Estimates, from a fitted model

For each compound: ML-estimated total thermal conductivity [W/(m K)]; ML-estimated linear thermal expansion coefficient [10⁻⁶/K]; ML-estimated point of fusion [K]; ML-estimated shear modulus [GPa]
CsPb2I5: 0.313 37.2 717 6.3
K4Se3: 1.02 31.1 926 9
Cs3Li2V2F15: 0.94 27.7 630 9
Si2.85Ge0.15Br3.71O0.22: 1.03 25.6 516 7.1
Zr0.46Ti0.54HfSb: 14.0 9.6 2068 55
Hg0.96Be0.04Se: 0.99 5.8 985 15
Nd6TiRe6O23: 2.23 7.5 1893 72
LuGaFe (space group P-62m, #189): 8.7 13.1 1406 49
Li2In2SnSe4S2: 1.76 10.6 1039 15
CsNaCl2: 0.91 41.6 857 10
KBiSeS: 0.81 20.3 1098 21
Na9BiSe6: 0.83 28.6 1091 14
Ho3AuO6: 2.98 9.1 2173 71
GeTe3As (space group P-3, #147): 0.83 15.2 698 15
NaMgVO4: 3.53 13.3 1387 48
InSn2Bi3Se7.68O0.32: 0.54 15.3 930 19
Mn0.03Ca2.88Si3Fe0.09Al2Rh0.03O11.97: 6.6 6.5 1928 110
Be0.8Zn0.2O: 26.3 7.2 2046 120
Cs3Bi2Br6Cl3: 0.220 35.0 878 7.3
HfTeS: 3.13 12.1 1693 23
In0.59Ga0.41P: 14.2 5.4 1322 40
KTbO2: 4.68 13.4 2181 53
SrFBaYSe3: 1.40 14.0 1702 28
GaOF (space group Pmmn, #59): 12.8 8.0 1646 68
LaSbTe2O (space group P4/nmm, #129): 1.23 15.5 1254 22
Cl8K2ScY: 1.18 24.6 893 9
RbLu(WO4)2 (space group C2/c, #15): 2.82 10.0 1548 39
Rb9Nb3Tl2O15: 0.81 21.5 1199 17
BiAlCr3: 4.08 11.7 1345 48
Cu7GeO5I (space group F-43m, #216): 1.27 11.4 1304 22
Na1.78Ag0.02Mo6Se6: 3.09 20.1 1254 20
MnCPAsCl7O5: 1.32 23.0 429 7.1